Estimates, from a fitted model

ML-estimated lattice constant a [Å]
Eu3Se2F4 (space group I4/mmm, tetragonal) 4.446
MgAl2H6O7 (space group P4_2, tetragonal) 7.18
Br4CuLu (space group P-42c, tetragonal) 6.300
Sn7Cu2Cl18 (space group R-3, rhombohedral) 9.48
CeOZnAs2 (space group P-3m1, trigonal) 4.195
Co4PtZr (space group F-43m, cubic) 7.17
PtTmAs (space group F-43m, cubic) 6.124
Dy0.2Gd0.8 (space group R-3m) 4.218